# Properties predicted by machine learning for materials that may not exist

formula; symmetry; functional; bulk modulus (K) [GPa]
K4Ca2CdCu2F16; C2/c; ML-r2SCAN; 52
CGaGe7Hf8Si7; I-4m2; ML-r2SCAN; 133
MnNb2Cr4B10; P3m1; ML-r2SCAN; 257
Ge4Li4Nd3; Immm; ML-r2SCAN; 64